According to ML-r2SCAN, the (110) surface of Hf2Ni (Fd-3m) has an adsorption energy of H2O calculated with the r²SCAN functional of -1.2 eV. According to ML-r2SCAN with HSE06 band edges, PdSn on CdZnTe2(001) (remark: this method failed a lab check) has a φBn of 0.7 eV. At the ML-r2SCAN level, Ba1 Cl1 Co1 O1 S1 (P2_1/m) shows an εs of 11. According to ML-r2SCAN, Ba1 K1 O6 S1 Sc1 (P4_2/mmc) has a heat of formation of -2.5 eV/atom. According to ML-HSE06, In2AlSbSe3 (P21) has a predicted VBM–CBM gap of 1.5 eV. According to ML-r2SCAN+U, the (001) surface of SmCrF6 (P21) (from the bulk band edges) (remark: 4f levels left out) has a VBM depth below vacuum of 8.3 eV. At the ML-HSE06 level, As2 O9 Si3 (P1) shows a predicted VBM–CBM gap of 6.2 eV. According to ML-r2SCAN with HSE06 band edges, TiRu/Ge(110) (remark: this method failed a lab check) has a φBn of 0.5 eV. According to ML-r2SCAN+rVV10, amorphous Si70B18Co12 oxynitride with 44% N (remark: a learned potential made the glass) has an energy of formation ΔEf of -1.9 eV/atom. At the ML-r2SCAN level, MgMo3C3 (Pm-3m) shows a K0 of 275 GPa. According to ML-HSE06+D3, Cl23 H32 I1 N8 Te4 (P4mm) has a predicted VBM–CBM gap of 2.8 eV. According to ML-r2SCAN, Be2Si2AsP3 (C2) has an effective mass of electrons of 0.4 m0. At the ML-r2SCAN+rVV10 with HSE06 band edges level, the ZrO2(001) (baddeleyite type)–Pt3Sn(111) interface shows a φBn of 1.7 eV. At the ML-r2SCAN level, amorphous S0.77Sb0.12Ge0.11 (remark: a learned potential made the glass) shows an εs of 8. According to ML-HSE06, Ag1 Mo2 O8 Tl1 (P2/c) has a predicted VBM–CBM gap of 2.6 eV. At the ML-HSE06 level, interstitial Cl in rubidium cadmium chloride (Pnma) (remark: further charges may be stable) shows a (0/-1) CTL above the VBM of 2.2 eV.